Estimates for ideal, clean interfaces

RuAl(110) (Pm3̄m) covered by Co(101̄0) (P6₃/mmc) by ML-estimated r²SCAN+rVV10 -> ideal work of separation 4.2 J/m2
Fm-3m Co(111) on C2/m Nb6C5(11-1) by ML-estimated r²SCAN+rVV10 -> ideal work of separation 3.51 J/m2
MoN-terminated δ-MoN-structured MoN(112̄0) with a Ca(001) overlayer by ML-estimated r²SCAN+rVV10 (remark: this method has passed no lab check, and failed one on pairs that react) -> ideal work of separation 2.14 J/m2
CuSe₂(101) (Pnnm) covered by C(0001) (P6₃/mmc) by ML-estimated r²SCAN+rVV10 -> ideal work of separation 0.29 J/m2
GeS(100) (Pnma) covered by CuSe₂(101) (Pnnm) by ML-estimated r²SCAN+rVV10 (remark: this method failed a lab check: work of separation) -> ideal work of separation 0.34 J/m2
AlP(100) (F4̄3m) covered by W₂B(001) (I4/mcm) by ML-estimated r²SCAN+rVV10 (remark: this method failed a lab check: work of separation) -> ideal work of separation 4.09 J/m2
ZnSnAs₂(110) (I4̄2d) covered by PbTiO₃(100) (P4mm) by ML-estimated r²SCAN+rVV10 -> ideal work of separation 0.72 J/m2
ZnSnP₂(110) (I4̄2d) covered by NaTmS₂(101̄4) (R3̄m) by ML-estimated r²SCAN+rVV10 -> ideal work of separation 0.69 J/m2
BeTe(100) (F4̄3m) covered by Si(110) (Fd3̄m) by ML-estimated r²SCAN+rVV10 -> ideal work of separation 1.44 J/m2
I4/mcm KInTe2(110) on P-4m2 Si3Ge(210) [diamond structure (310)] by ML-estimated r²SCAN+rVV10 -> ideal work of separation 1.2 J/m2
P42/mnm V8N(110) on I-43m Pd16S7(110) by ML-estimated r²SCAN+rVV10 -> ideal work of separation 4.98 J/m2
P-62m TaN(10-10) on P6/mmm SrPd5(10-10) by ML-estimated r²SCAN+rVV10 -> ideal work of separation 4.28 J/m2
Pm-3m Ca3BiN(110) on Pm-3m KMgH3(110) by ML-estimated r²SCAN+rVV10 -> ideal work of separation 0.67 J/m2
Pmn21 AgCu2PS4(010) on Pmn21 Cu3PSe4(010) by ML-estimated r²SCAN+rVV10 -> ideal work of separation 0.76 J/m2
Im-3m Ra(100) on F-43m ZnS(110) by ML-estimated r²SCAN+rVV10 (remark: this method failed a lab check: work of separation) -> ideal work of separation 0.7 J/m2
MgH₂(100) (P4₂/mnm) covered by Si(100) (Fd3̄m) by ML-estimated r²SCAN+rVV10 -> ideal work of separation 1.13 J/m2
CuSe₂(010) (Pnnm) covered by V₆Si₅(010) (Ibam) by ML-estimated r²SCAN+rVV10 -> ideal work of separation 2.95 J/m2
Pd₂₀Te₇(112̄0) (R3̄) covered by Th(110) (Fm3̄m) by ML-estimated r²SCAN+rVV10 -> ideal work of separation 3.71 J/m2
NiSb₂(010) (Pnnm) covered by ZrW₂(110) (Fd3̄m) by ML-estimated r²SCAN+rVV10 -> ideal work of separation 3.64 J/m2
RbLaS₂(101̄1) (R3̄m) covered by Au(100) (Fm3̄m) by ML-estimated r²SCAN+rVV10 (remark: this method failed a lab check: work of separation) -> ideal work of separation 0.72 J/m2
Na₂Te(110) (Fm3̄m) covered by MgTa₂O₆(101) (P4₂/mnm) by ML-estimated r²SCAN+rVV10 -> ideal work of separation 0.54 J/m2
Pd(001) on Nb-ended Nb2AlC(0001) (211 MAX structure) by ML-estimated r²SCAN+rVV10 (remark: this method has passed no lab check, and failed one on pairs that react) -> ideal work of separation 5.7 J/m2
C2/m Ni3Sn4(20-1) on F-43m CdS(110) by ML-estimated r²SCAN+rVV10 (remark: this method failed a lab check: work of separation) -> ideal work of separation 0.96 J/m2
ZrO₂(100) (P4₂/nmc) covered by Na₂Te(111) (Fm3̄m) by ML-estimated r²SCAN+rVV10 -> ideal work of separation 0.61 J/m2